Neural-network predictions for materials that may not exist.

According to ML-r2SCAN+rVV10, a (022̄1)-oriented Ge₄S₅ surface (#164) has a work function of 5.0 eV.

According to ML-r2SCAN meta-GGA, the (20-21) surface of Re3Co (P63/mmc) has a work function of 5.0 eV.